# A fitted model's guesses for possibly hypothetical materials

| Formula | Space group | Case | Theory | M_tot(with vacancy) − M_tot(pristine) [μB] |
|---|---|---|---|---|
| Cu2SrAl | P21/m | neutral Sr monovacancy (V_Sr) | ML-r²SCAN | 0.002 |
| srilankite Ti2ZrO6 | - | neutral O monovacancy (V_O) | ML-r²SCAN | 0.006 |
| Au3SeF | P-1 | neutral Au vacancy | ML-r2SCAN+rVV10 | 0.001 |
| RaGa2SiSe6 | R3c | neutral Se monovacancy (V_Se) | ML-r²SCAN | 0.001 |